# Output of a DFT surrogate for real and hypothetical materials

At the ML-r2SCAN+rVV10 level, monoclinic C$_{23}$H$_{19}$N$_3$S$_2$ (C2) shows a hole effective mass of 9.6 m₀.